# Predictions of a model fitted to DFT

ML-r2SCAN gives Cd4 O15 Sn5 Sr1 (R-3m) a hole density of states mass of 6.4 m_e.
ML-r2SCAN+rVV10 predicts that As3 Sr4 (Pbam) has a hole density of states mass of 1.32 m_e.
ML-r2SCAN+rVV10 gives P20H16N2 (P21) a hole density of states mass of 3.88 m_e.
ML-r2SCAN+U+rVV10 gives Cl5 Pt1 Tl3 (I422) a hole density of states mass of 4.3 m_e.
ML-r2SCAN+rVV10 predicts that C<sub>9</sub>H<sub>13</sub>N<sub>5</sub>O<sub>6</sub> (P-1) has a hole density of states mass of 9.6 m_e.
ML-r2SCAN+rVV10 predicts that ordered SnTe<sub>0.5</sub>Se<sub>0.5</sub> (Pmc2<sub>1</sub>) has a hole density of states mass of 0.58 m_e.
ML-r2SCAN+U+rVV10 gives Br1 H7 Mn1 O7 Pd3 (P2<sub>1</sub>2<sub>1</sub>2<sub>1</sub>) a hole density of states mass of 10.4 m_e.
ML-r2SCAN gives O6 Rb5 Re1 (C2/m) a hole density of states mass of 16.1 m_e.
ML-r2SCAN+rVV10 gives As2 O1 Sr3 (Pbam) a hole density of states mass of 1.18 m_e.
ML-r2SCAN gives O5 Sr1 Zr2 (C2/c) a hole density of states mass of 5.9 m_e.
ML-r2SCAN predicts that Ce2 Eu1 Ga1 O7 (P2<sub>1</sub>/c) has a hole density of states mass of 6.6 m_e.
ML-r2SCAN gives YMg3Ge6S6N3 (P21/c) a hole density of states mass of 1.67 m_e.